Surrogate-model predictions

Formula & Functional & Remark & Work of separation [J/m²] \\
\hline
Sr₃P₂O₈ (0001) (R3̄m) with a RuO₂ (101) (P4₂/mnm) overlayer & estimated r²SCAN+rVV10 & this method failed a lab check: work of separation & 0.66 \\
F-43m NiMnSb(111) on P63/mcm Y5Si3(0001) & estimated r²SCAN+rVV10 & - & 2.52 \\
GeF₂ (011) (P2₁2₁2₁) with a PtO₂ (010) (Pnnm) overlayer & estimated r²SCAN+rVV10 & - & 1.49 \\
R-3m GaGeTe(0001) on P63/mmc Na3Sb(0001) & estimated r²SCAN+rVV10 & - & 0.29 \\